A fitted model's guesses for possibly hypothetical materials (not simulated directly):

film of RbO(011) [Immm] on AgAlO₂(10-10) [P6₃/mmc]
functional: ML-r²SCAN+rVV10 with HSE06 band edges
VBM of the film relative to the substrate: 1.95 eV

film of CuScO₂(11-20) [P6₃/mmc] on Ca₄Sb₂O(001) [I4/mmm]
functional: ML-r²SCAN+rVV10 with HSE06 band edges
VBM of the film relative to the substrate: -2.19 eV

film of CaGeN₂(001) [I-42d] on Cu₂CdSnTe₄(101) [I-42m]
functional: ML-r²SCAN+rVV10 with HSE06 band edges
VBM of the film relative to the substrate: -1.20 eV

film of SrCN₂(01-12) [R-3m] on BaTiO₃(110) [P4mm], lattice match 4
functional: ML-r²SCAN+rVV10 with HSE06 band edges
VBM of the film relative to the substrate: 0.83 eV